Calculated results with some random noise added

According to approximate DFT-HSE06, P on Si's site next to a vacancy of Si in α-quartz SiO2 [P3221] (remark: P_Si–v_Si(+1) may not be converged) has a transition level below conduction band (+1/0) of 5.21 eV.
According to approximate DFT-HSE06, a substitutional hafnium impurity at the lanthanum site complexed with a vacancy on the oxygen sublattice in hexagonal lanthana [P-3m1] has a transition level below conduction band (+3/+2) of 1.85 eV.
According to approximate DFT-HSE06, Ba on Hf's site next to Ba on Hf's site in monoclinic HfO2 [P21/c] (remark: a lower state of Ba_Hf–Ba_Hf(+1) may be missing) has a transition level below conduction band (+1/0) of 5.29 eV.
At the approximate DFT-HSE06 level, C on Al's site next to Ge on Al's site in alpha-Al2O3 [R-3c] shows a transition level below conduction band (+1/0) of 3.07 eV.